Calculated results with some random noise added

| compound | system | theory | ε(+1/0) measured down from the conduction band edge [eV] |
|---|---|---|---|
| 4H-SiC | P substituting for Si next to Sc in place of one Si atom | approximate HSE06 | 3.98 |